Neural-network predictions for real and hypothetical materials (not first-principles results).

formula & space group & method & remark & minimum lattice thermal conductivity [W/(m K)] \\
\hline
Sr2NBi5 & I4/mmm, no. 139 & ML-r2SCAN+rVV10 & probably metallic, and in good metals electrons carry most of the heat & 0.317 \\
Ba2P2Se6 & P21/c & ML-r2SCAN+rVV10 & - & 0.379 \\
YLaZr2N4 & Imma, no. 74 & ML-DFT-r2SCAN & probably metallic, and in good metals electrons carry most of the heat & 1.54 \\
Sr6MnGaGe9 & Pnma, no. 62 & ML-DFT-r2SCAN & probably metallic, and in good metals electrons carry most of the heat & 0.601 \\
Pr2CoO4 & P42/ncm & ML-r2SCAN+U & - & 1.06 \\
YN & Fm-3m, no. 225 & ML-r2SCAN+rVV10 & - & 1.60 \\
KRbLi3FeO4 & Cc, no. 9 & ML-r2SCAN+U & - & 1.13 \\
CdTeO3 & R-3, no. 148 & ML-DFT-r2SCAN & - & 0.592 \\
MgFe4Zn2Ga & P-6m2, no. 187 & ML-DFT-r2SCAN & probably metallic, and in good metals electrons carry most of the heat & 1.01 \\
La5SnPPd12Rh & Cmcm, no. 63 & ML-DFT-r2SCAN & probably metallic, and in good metals electrons carry most of the heat & 0.573 \\
NiPd4 & P321, no. 150 & ML-DFT-r2SCAN & probably metallic, and in good metals electrons carry most of the heat & 0.87 \\
K2ZnGeSe4 & Pmn2_1, no. 31 & ML-DFT-r2SCAN & - & 0.407 \\
Al7VNi3Pd2Pt5 & P-4m2, no. 115 & ML-DFT-r2SCAN & probably metallic, and in good metals electrons carry most of the heat & 0.93 \\
Sr5Si2Ag4Pd3Au3 & Cmmm, no. 65 & ML-DFT-r2SCAN & probably metallic, and in good metals electrons carry most of the heat & 0.466 \\
FeRhGe4 & Pmmm, no. 47 & ML-DFT-r2SCAN & probably metallic, and in good metals electrons carry most of the heat & 0.88 \\
Mg5Si2IrPt3Rh6 & P-4, no. 81 & ML-DFT-r2SCAN & probably metallic, and in good metals electrons carry most of the heat & 0.99 \\
Sm3TiSi5 & P6_3/mcm, no. 193 & ML-r2SCAN+rVV10 & probably metallic, and in good metals electrons carry most of the heat & 0.92 \\
CaRh3ZnMg & P-6m2, no. 187 & ML-DFT-r2SCAN & probably metallic, and in good metals electrons carry most of the heat & 0.84 \\
O2Al2BiC & I4mm & ML-DFT-r2SCAN & probably metallic, and in good metals electrons carry most of the heat & 1.11 \\
BaBiAuTe3 & P2_1/m, no. 11 & ML-r2SCAN+rVV10 & - & 0.310 \\
GaTi5S8 & C2/m, no. 12 & ML-DFT-r2SCAN & probably metallic, and in good metals electrons carry most of the heat & 0.96 \\
HfNiP2 & P4/nmm, no. 129 & ML-DFT-r2SCAN & probably metallic, and in good metals electrons carry most of the heat & 1.11 \\
CaAg3Al2 & P6/mmm & ML-DFT-r2SCAN & probably metallic, and in good metals electrons carry most of the heat & 0.753 \\
Nb3TiSe8 & Cm, no. 8 & ML-r2SCAN+rVV10 & probably metallic, and in good metals electrons carry most of the heat & 0.527 \\